Output of a DFT surrogate for real and hypothetical materials (not simulated directly):

| Compound | Space group | System | Functional | Result |
|---|---|---|---|---|
| Zr4ThS6 | Cmcm, orthorhombic | (170) facet | an ML model of the study of adsorption in HSE06+D4 (starting from r²SCAN's structures) | ΔE_ads(CO) at the HSE06-D4 level -2.09 eV |
| Eu2Rh2Pt | Cmmm | (131) surface | ML-RPBE | E_ads(H) from RPBE -0.61 eV |
| Sc4Fe12C3 | P4/mmm | (001) surface | ML-r2SCAN | O adsorption energy (r2SCAN) -2.53 eV |
| Cu2MgGeSe4 | Pmn21 | (010) surface | an ML model of the study of adsorption in HSE06+D4 (starting from r²SCAN's structures) | energy of adsorption of sulfur from D4-corrected HSE06 1.04 eV |